Q: What does ML-HSE06 with spin–orbit coupling give for the In0.25Ga0.75As0.3125Sb0.6875/In0.1875Al0.8125As0.1875Sb0.8125 heterojunction, strained to InP (001) (remark: this method failed a lab check)?
A: The VBO (first layer − the second layer) is 0.27 eV.

Q: What does ML-HSE06 with spin–orbit coupling give for the GaSb/InxGa1−xSb (x = 0.5625) heterojunction, strained to InP (001) (remark: this method failed a lab check)?
A: The VBO (first layer − the second layer) is -0.18 eV.

Task: estimate the ML-HSE06 with spin–orbit coupling result for Al0.0625Ga0.9375As0.0625Sb0.9375/In0.1875Al0.8125As0.25Sb0.75 on InAs(001) (remark: this method failed a lab check).
Answer: VBO (first layer − the second layer) 0.42 eV

Task: estimate the ML-HSE06 with spin–orbit coupling result for the CdTe/Hg0.0625Cd0.4375Mg0.5Te heterojunction, strained to CdTe (001) (remark: this method failed a lab check).
Answer: VBO (first layer − the second layer) 0.28 eV

Q: What does ML-HSE06 with spin–orbit coupling give for the GaAs/InxAl1−xAs (x = 0.8125) heterojunction, strained to InAs (001) (remark: this method failed a lab check)?
A: The VBO (first layer − the second layer) is 0.38 eV.

Task: estimate the ML-HSE06 with spin–orbit coupling result for the In0.4375Al0.3125Ga0.25As/In0.5625Ga0.4375As0.5625Sb0.4375 heterojunction, strained to InAs (110) (remark: this method failed a lab check).
Answer: VBO (first layer − the second layer) -0.35 eV

Q: What does ML-HSE06 with spin–orbit coupling give for In0.75Ga0.25As/Zn0.5Mg0.5Se on In0.25Ga0.75As(001) (remark: this method failed a lab check)?
A: The VBO (first layer − the second layer) is 1.50 eV.

Q: What does ML-HSE06 with spin–orbit coupling give for ZnS0.1875Se0.8125/In0.0625Al0.9375As0.375P0.625 on Zn0.25Mg0.75S(001) (remark: this method failed a lab check)?
A: The VBO (first layer − the second layer) is -0.31 eV.